Estimates, from a fitted model

# ML-estimated energy gap [electronvolts]; ML-estimated heat conductivity [W/(m K)]
MgCdGe2P3.84As0.16 (I-4, no. 82) is 2.01 7.5
Ba2Mn4O9F2 is 1.78 2.5
YMnSb2O8 is 2.57 3.5
Cu2.1Zn1.02Ge0.77Al0.008Si0.192Se4 is 1.47 2.3
LiBe0.06Mg0.94N is 3.30 6.3
V3Au(PbO4)3 is 2.21 1.2
CsDy0.4ZnAu0.6Se3 is 1.77 0.48
Zn0.06Mg0.94WO4 is 4.12 3.8
CaNd2Sn3S10 is 1.64 0.77
CsSiP2O7H is 7.56 1.6
Mg0.3Mn0.7CN2 is 3.63 5.1
CaMg1.32Zn0.68N2 is 2.75 6.2
SrCaNb2O7 is 3.78 1.2
Cs6Cl3N is 1.87 0.42
ClNPd2 is 1.12 7.6
Ta0.02Nb0.98Cl4 is 1.78 1.5